Surrogate-model predictions

{"compound": "rutile GeO₂", "system": "Ge interstitial neighboring Br incorporated on the O sublattice", "method": "surrogate hybrid DFT (HSE06)", "remark": "shallow levels aren't counted", "(3+/5+) transition level below the conduction band [eV]": 1.85}
{"compound": "diamond (C)", "system": "substitutional Pt impurity neighboring a substitutional Ge impurity", "method": "estimated hybrid DFT (HSE06)", "remark": "shallow levels aren't counted", "(0/+) donor level below the conduction band [eV]": 3.76}
{"compound": "4H-SiC", "system": "Nb incorporated on the Si sublattice neighboring Al incorporated on the Si sublattice", "method": "surrogate hybrid DFT (HSE06)", "remark": "shallow levels aren't counted", "(−/0) acceptor level below the conduction band [eV]": 0.88}
{"compound": "wurtzite ZnO", "space_group": "P63mc", "system": "B on Zn's site next to interstitial Zn", "method": "ML-predicted hybrid DFT (HSE06)", "remark": "shallow levels aren't counted", "(+/3+) transition level below the conduction band [eV]": 0.52}
{"compound": "cubic Y₂O₃", "system": "Sn incorporated on the Y sublattice neighboring P incorporated on the O sublattice", "method": "estimated hybrid DFT (HSE06)", "remark": "shallow levels aren't counted", "(2−/0) transition level below the conduction band [eV]": 1.22}
{"compound": "alpha-Al2O3", "space_group": "R-3c", "system": "Cl on O's site next to interstitial Fe", "method": "ML-hybrid DFT (HSE06)", "remark": "shallow levels aren't counted", "(+/2+) double donor level below the conduction band [eV]": 3.71}
{"compound": "HfZrO4", "space_group": "Pc", "system": "Ag on Hf's site next to interstitial Cu, an ordered alloy", "method": "ML-hybrid DFT (HSE06)", "remark": "shallow levels aren't counted", "(2−/−) double acceptor level below the conduction band [eV]": 2.51}
{"compound": "zinc-blende GaAs", "system": "Mn interstitial neighboring an As interstitial", "method": "estimated hybrid DFT (HSE06)", "remark": "shallow levels aren't counted", "(+/2+) double donor level below the conduction band [eV]": 1.13}
{"compound": "beta-Ga₂O₃", "space_group": "#12", "system": "Si incorporated on the Ga sublattice neighboring Mo incorporated on the Ga sublattice", "method": "estimated hybrid DFT (HSE06)", "remark": "shallow levels aren't counted", "(3+/4+) transition level below the conduction band [eV]": 3.08}
{"compound": "monoclinic HfO₂", "space_group": "#14", "system": "Y incorporated on the Hf sublattice neighboring P incorporated on the O sublattice", "method": "ML-predicted hybrid DFT (HSE06)", "remark": "shallow levels aren't counted", "(2+/4+) transition level below the conduction band [eV]": 3.53}
{"compound": "MgO", "space_group": "#225", "system": "magnesium divacancy", "method": "surrogate hybrid DFT (HSE06)", "remark": "shallow levels aren't counted", "(−/0) acceptor level below the conduction band [eV]": 5.53}
{"compound": "monoclinic ZrO₂", "space_group": "#14", "system": "Co interstitial neighboring the Zr vacancy", "method": "ML-estimated hybrid DFT (HSE06)", "remark": "shallow levels aren't counted", "(3−/2−) triple acceptor level below the conduction band [eV]": 1.33}
{"compound": "β-Si₃N₄", "system": "Cd incorporated on the Si sublattice neighboring Al incorporated on the Si sublattice", "method": "ML-hybrid DFT (HSE06)", "remark": "shallow levels aren't counted", "(3−/2−) triple acceptor level below the conduction band [eV]": 3.21}
{"compound": "alpha-GaN", "system": "Be interstitial neighboring La incorporated on the Ga sublattice", "method": "estimated hybrid DFT (HSE06)", "remark": "shallow levels aren't counted", "(0/+) donor level below the conduction band [eV]": 0.01}
{"compound": "rhombohedral perovskite LaAlO₃", "system": "Zn incorporated on the Al sublattice neighboring Ta incorporated on the La sublattice", "method": "ML-hybrid DFT (HSE06)", "remark": "shallow levels aren't counted", "(2+/3+) triple donor level below the conduction band [eV]": 5.11}
{"compound": "rutile SnO₂", "system": "Co interstitial neighboring P incorporated on the O sublattice", "method": "ML-estimated hybrid DFT (HSE06)", "remark": "shallow levels aren't counted", "(+/2+) double donor level below the conduction band [eV]": 1.13}